{"compound": "B4CaS7", "space_group": "Pmn2_1", "system": "Cl-for-S substitution", "method": "ML-DFT-HSE06", "remark": "further charges may be stable", "charge-state transition level (+/0) referenced to the VBM [eV]": 2.8}